Ti2O(0001) [P-3m1] deposited on Tm(10-11) [P63/mmc]; ML-r2SCAN+rVV10 (remark: this method failed a lab check); ideal work of separation: 3.31 J m-2
BaTe2(112) [I4/mcm] deposited on Be(0001) [P63/mmc]; ML-r2SCAN+rVV10 (remark: this method failed a lab check); ideal work of separation: 1.06 J m-2
P42/ncm AuBr(001) on Fm-3m CaF2(111); ML-r2SCAN+rVV10 (remark: this method failed a lab check); ideal work of separation: 0.20 J m-2
Fm-3m PbSe(100) on I4/mmm Bi2O2Se(101); ML-r2SCAN+rVV10 (remark: this method failed a lab check); ideal work of separation: 0.54 J m-2
HfO2(110) [Fm-3m] deposited on Zn2SnO4(010) [Imma] [spinel (110)]; ML-r2SCAN+rVV10 (remark: this method failed a lab check); ideal work of separation: 2.49 J m-2
P21/m HfSe3(001) on Pna21 MgGeN2(010); ML-r2SCAN+rVV10 (remark: this method failed a lab check); ideal work of separation: 0.37 J m-2
GeO2(101) [P42/mnm] deposited on VB2(10-11) [P6/mmm], coincidence cell 2; ML-r2SCAN+rVV10 (remark: this method failed a lab check); ideal work of separation: 2.17 J m-2
P42/mnm IrO2(110) on Pmmn Ag3Sn(001); ML-r2SCAN+rVV10 (remark: this method failed a lab check); ideal work of separation: 1.87 J m-2